{"compound": "rhombohedral NdAlO3(10-14)/hexagonal WSe2(0001) heterojunction", "method": "ML-r2SCAN+rVV10 with HSE06 band edges", "remark": "4f levels left out", "valence-band offset (NdAlO3 minus WSe2) [eV]": -2.61}
{"compound": "cubic Ag3PO4(110)/hexagonal MoSe2(0001) heterojunction", "method": "ML-r2SCAN+rVV10 with HSE06 band edges", "valence-band offset (Ag3PO4 minus MoSe2) [eV]": -0.22}